Rough figures, taken from calculations and perturbed at random.

The approximate HSE06 prediction for the binding energy Eb (isolated defects minus complex) for neutral pair from neutral constituents of the (Y_Hf + Si_Hf) complex in o-HfO2 (Pca2_1) is about 0.57 eV.
With approximate HSE06, the binding energy Eb (isolated defects minus complex) for neutral pair from neutral constituents for the (V_N + Al_Si) complex in beta-Si3N4 (P6_3/m) is 3.90 eV.
If you need the binding energy Eb (isolated defects minus complex) for neutral pair from neutral constituents for the (Cu_i + Zn_Si) complex in Si-I, approximate HSE06 gives 1.50 eV.
Modelling the (F_i + In_Hf) complex in baddeleyite-type HfO2 (remark: In_Hf–F_i(0) can rearrange into a lower defect; the host may rearrange around In_Hf–F_i(0); In_Hf–F_i can rearrange into a lower defect; the host may rearrange around F_i(0); F_i can rearrange into a lower defect) with approximate HSE06, one finds that the binding energy Eb (isolated defects minus complex) for neutral pair from neutral constituents is 1.89 eV.
Based on approximate HSE06, the binding energy Eb (isolated defects minus complex) for neutral pair from neutral constituents for the (Si_Ga + Fe_Ga) complex in beta-Ga2O3 (C2/m) is estimated at about 0.63 eV.
Going by approximate HSE06, the binding energy Eb (isolated defects minus complex) for neutral pair from neutral constituents for the (V_Zn + N_Te) complex in ZnTe (F-43m) (remark: N_Te–v_Zn can rearrange into a lower defect) should be about 0.19 eV.
Approximate HSE06 puts the binding energy Eb (isolated defects minus complex) for neutral pair from neutral constituents for the (Sn_Zn + Sn_Zn) complex in wurtzite ZnO (P6_3mc) at about -0.02 eV.
For Ga on Al's site next to interstitial H in θ-Al2O3 (C2/m), approximate HSE06 gives the binding energy Eb (isolated defects minus complex) for neutral pair from neutral constituents as -0.04 eV.
In the approximate HSE06 description of the (S_Ge + P_Ge) complex in Ge-I, the binding energy Eb (isolated defects minus complex) for neutral pair from neutral constituents is about 1.91 eV.
The approximate HSE06 data give the binding energy Eb (isolated defects minus complex) for neutral pair from neutral constituents for the (H_i + V_W) complex in 2H-WS2 (P6_3/mmc) as about 2.69 eV.
Here the binding energy Eb (isolated defects minus complex) for neutral pair from neutral constituents for the (O_i + N_i) complex in 4H-SiC (remark: N_i–O_i can rearrange into a lower defect; N_i can rearrange into a lower defect) is given by approximate HSE06 as 1.1 eV.
For the (S_N + O_N) complex in BN (F-43m), the binding energy Eb (isolated defects minus complex) for neutral pair from neutral constituents at the approximate HSE06 level of theory is about 1.6 eV.
The value we adopt for the approximate HSE06 binding energy Eb (isolated defects minus complex) for neutral pair from neutral constituents of the (F_O + F_O) complex in α-SnO (P4/nmm) is about -0.2 eV.
Modelling the (Sb_Si + Ga_Si) complex in zinc blende Si0.5Ge0.5 (F-43m, ordered alloy) with approximate HSE06, one finds that the binding energy Eb (isolated defects minus complex) for neutral pair from neutral constituents is 1.48 eV.
Approximate HSE06 | the (O_i + Zr_La) complex in hexagonal La2O3 (P-3m1) (remark: a level of Zr_La(0) may be missing) | binding energy Eb (isolated defects minus complex) for neutral pair from neutral constituents | 2.78 eV
